Crystal & Symmetry & Method & Relative change in magnetic moment per unit volumetric strain, (dM/M)/(dV/V) \\
\hline
hexagonal Mg$_2$Cu$_3$Al & #194 & ML-DFT (r2SCAN) & 0.8 \\